ML estimates for possibly hypothetical materials:

CaAgW₂O₈ in P1̄, no. 2 by ML-r²SCAN shifted to the HSE06 gap -> efficiency of an ideal solar cell 0.5 μm thick by direct absorption 24.8 %
CaTi₄O₈ in P1̄, no. 2 by ML-r²SCAN+U shifted to the HSE06 gap -> efficiency of an ideal solar cell 0.5 μm thick by direct absorption 23.1 %